Surrogate-model predictions

When Pm-3m ScAl3(110) on Pnnm Ti2Se(010) is calculated with ML-estimated r2SCAN+rVV10, the work of separation is 2.3 J/m².

We ran ML-estimated r2SCAN+rVV10 on a Mn2Au (001) (I4/mmm)/Dy (10-11) (P6_3/mmc) stack and found that its work of separation is 3 J/m².

When an Al2O3 (0001) (R-3c)/AgBr (110) (Fm-3m) stack is calculated with ML-estimated r2SCAN+rVV10, the work of separation is 1 J/m².

When a FeP2 (101) (Pnnm)/Rb2HgO2 (101) (I4/mmm) stack is calculated with ML-estimated r2SCAN+rVV10, the work of separation is 0.3 J/m².